Estimated by a model fitted to DFT

{"compound": "Fm-3m Ag(111) covered by P4_2/mnm V8N(100)", "method": "estimated r2SCAN+rVV10", "ideal work of separation [J/m2]": 3.1}
{"compound": "P6/mmm LaGa2(0001) covered by Pm-3m VIr3(110)", "method": "estimated r2SCAN+rVV10", "ideal work of separation [J/m2]": 4}
{"compound": "R-3m B6O(01-12) on P4/nmm WO3(001)", "method": "estimated r2SCAN+rVV10", "ideal work of separation [J/m2]": 1.8}
{"compound": "P-3m1 SrMg2N2(10-11) covered by P6_3/mmc Tb(0001)", "method": "estimated r2SCAN+rVV10", "remark": "this method failed a lab check: work of separation", "ideal work of separation [J/m2]": 1.6}
{"compound": "P-31m Ta2N(0001) covered by R-3m Bi(0001)", "method": "estimated r2SCAN+rVV10", "ideal work of separation [J/m2]": 1.6}
{"compound": "Pnma SnS(100) on Pnma GeSe(001)", "method": "estimated r2SCAN+rVV10", "ideal work of separation [J/m2]": 0.3}
{"compound": "P6/mmm ThNi2(10-10) covered by P6_422 TaSi2(10-10)", "method": "estimated r2SCAN+rVV10", "ideal work of separation [J/m2]": 4.9}
{"compound": "P2/c ZnWO4(010) covered by P2_13 PdGa(100)", "method": "estimated r2SCAN+rVV10", "remark": "this method failed a lab check: work of separation", "ideal work of separation [J/m2]": 0.8}
{"compound": "I4/mcm Zr2Si(001) covered by Fm-3m Rh2P(111)", "method": "estimated r2SCAN+rVV10", "ideal work of separation [J/m2]": 4.1}
{"compound": "P6_3mc CdS(0001)A covered by P-3m1 Ag2BaS2(0001)", "method": "estimated r2SCAN+rVV10", "ideal work of separation [J/m2]": 0.8}
{"compound": "I4/mmm Ba4Sb2O(101) covered by P-6m2 WC(11-20)", "method": "estimated r2SCAN+rVV10", "remark": "this method failed a lab check: work of separation", "ideal work of separation [J/m2]": 1.8}
{"compound": "Fm-3m Li2Se(110) covered by Pmc2_1 ScAlN2(010) [wurtzite (10-10)]", "method": "estimated r2SCAN+rVV10", "ideal work of separation [J/m2]": 1.1}